Cu(111) on MoB2(01−12) (rhombohedral MoB2 structure) by ML-r2SCAN+rVV10 (remark: this method failed a lab check) -> work of interfacial separation per unit area 3.26 J m⁻²
Sr-terminated SrZrO₃(010)/Pt₃Sn(111) interface by ML-r2SCAN+rVV10 (remark: this method failed a lab check) -> work of interfacial separation per unit area 1.11 J m⁻²
Au(111) on La2SiO5(100) (X1 oxyorthosilicate structure) by ML-r2SCAN+rVV10 (remark: this method failed a lab check) -> work of interfacial separation per unit area 0.76 J m⁻²
NaCl(110)/Pb(001) interface by ML-r2SCAN+rVV10 (remark: this method failed a lab check) -> work of interfacial separation per unit area 0.26 J m⁻²
SnO(001)/NiAl(110) interface by ML-r2SCAN+rVV10 (remark: this method failed a lab check) -> work of interfacial separation per unit area 1.02 J m⁻²
Ni(001) on B2O3(01−11) (trigonal boria structure) by ML-r2SCAN+rVV10 (remark: this method failed a lab check) -> work of interfacial separation per unit area 0.62 J m⁻²
LaInO₃(010)/Au(111) interface by ML-r2SCAN+rVV10 (remark: this method failed a lab check) -> work of interfacial separation per unit area 1.47 J m⁻²
V₂C(110)/K(110) interface by ML-r2SCAN+rVV10 (remark: this method failed a lab check) -> work of interfacial separation per unit area 1.06 J m⁻²
LaOBr(001)/Ru(0001) interface by ML-r2SCAN+rVV10 (remark: this method failed a lab check) -> work of interfacial separation per unit area 0.58 J m⁻²
Al-terminated V₂AlC(0001)/Pb(111) interface by ML-r2SCAN+rVV10 (remark: this method failed a lab check) -> work of interfacial separation per unit area 1.34 J m⁻²
LaOCl(001)/Pd(111) interface by ML-r2SCAN+rVV10 (remark: this method failed a lab check) -> work of interfacial separation per unit area 0.70 J m⁻²
Al-terminated Ti₃AlC₂(0001)/Al₃Sc(111) interface by ML-r2SCAN+rVV10 (remark: this method failed a lab check) -> work of interfacial separation per unit area 2.36 J m⁻²
Pd(111) on HfO2(100) (polar orthorhombic hafnia structure) by ML-r2SCAN+rVV10 (remark: this method failed a lab check) -> work of interfacial separation per unit area 1.34 J m⁻²
SnO₂(110)/Li(110) interface by ML-r2SCAN+rVV10 (remark: this method failed a lab check) -> work of interfacial separation per unit area 2.85 J m⁻²
Cu(111) on YPO4(100) (zircon structure) by ML-r2SCAN+rVV10 (remark: this method failed a lab check) -> work of interfacial separation per unit area 0.73 J m⁻²
Si-terminated V₃Si(111)/Tl(0001) interface by ML-r2SCAN+rVV10 (remark: this method failed a lab check) -> work of interfacial separation per unit area 1.71 J m⁻²
ε-TaN-type TaN(112̄0)/CoAl(110) interface by ML-r2SCAN+rVV10 (remark: this method failed a lab check) -> work of interfacial separation per unit area 2.51 J m⁻²
TaN-terminated tungsten carbide-type TaN(101̄1)/Al₃Sc(111) interface by ML-r2SCAN+rVV10 (remark: this method failed a lab check) -> work of interfacial separation per unit area 2.75 J m⁻²
Ir(001) on B-ended AlB2(0001) (aluminium diboride structure) by ML-r2SCAN+rVV10 (remark: this method failed a lab check) -> work of interfacial separation per unit area 5.14 J m⁻²
Mo-terminated Mo₃Si(001)/Nb(110) interface by ML-r2SCAN+rVV10 (remark: this method failed a lab check) -> work of interfacial separation per unit area 4.37 J m⁻²
B-terminated VB₂(0001)/Bi(0001) interface by ML-r2SCAN+rVV10 (remark: this method failed a lab check) -> work of interfacial separation per unit area 1.02 J m⁻²
β-gallia-type Ga₂O₃(100)/W(110) interface by ML-r2SCAN+rVV10 (remark: this method failed a lab check) -> work of interfacial separation per unit area 1.59 J m⁻²
TiO2-terminated BaTiO₃(001)/Cd(0001) interface by ML-r2SCAN+rVV10 (remark: this method failed a lab check) -> work of interfacial separation per unit area 0.73 J m⁻²
Ti-terminated Ti₂AlC(0001)/Rh(111) interface by ML-r2SCAN+rVV10 (remark: this method failed a lab check) -> work of interfacial separation per unit area 6.28 J m⁻²
corundum-type Al₂O₃(0001)/In(101) interface by ML-r2SCAN+rVV10 (remark: this method failed a lab check) -> work of interfacial separation per unit area 0.74 J m⁻²
rutile-type GeO₂(110)/Cd(0001) interface by ML-r2SCAN+rVV10 (remark: this method failed a lab check) -> work of interfacial separation per unit area 0.87 J m⁻²
Pt₂Si(112)/NiAl(110) interface by ML-r2SCAN+rVV10 (remark: this method failed a lab check) -> work of interfacial separation per unit area 3.15 J m⁻²
Na(110) on LaGaO3(100) (orthorhombic perovskite structure) by ML-r2SCAN+rVV10 (remark: this method failed a lab check) -> work of interfacial separation per unit area 0.93 J m⁻²
Sb(0001) on Ni2B(112) (CuAl2 structure) by ML-r2SCAN+rVV10 (remark: this method failed a lab check) -> work of interfacial separation per unit area 1.83 J m⁻²
MoSi₂(110)/Na(110) interface by ML-r2SCAN+rVV10 (remark: this method failed a lab check) -> work of interfacial separation per unit area 1.18 J m⁻²
GaN(101̄0)/Pd(111) interface by ML-r2SCAN+rVV10 (remark: this method failed a lab check) -> work of interfacial separation per unit area 2.38 J m⁻²
RuB₂(210)/AgMg(110) interface by ML-r2SCAN+rVV10 (remark: this method failed a lab check) -> work of interfacial separation per unit area 2.51 J m⁻²